# Values estimated by a neural network for possibly hypothetical materials (not calculations)

Calculations on monoclinic Au2Y3Sr2 [#12] with ML-DFT-r2SCAN yield a mean atomic volume of 32.2 Å^3/atom. With ML-r2SCAN+U, we obtain for tetragonal VNbSr2O6 [#82] a d ln μ/d ln V of the magnetic moment μ of 0.30. Calculations on trigonal Co2PdTe6 [#162] with ML-r2SCAN+rVV10 yield a cohesive energy with SOC of 3.34 eV per atom. Calculations on Sr3LaRh2O9 [P-3m1] with ML-DFT-r2SCAN yield an energy of cohesion of 5.33 eV per atom.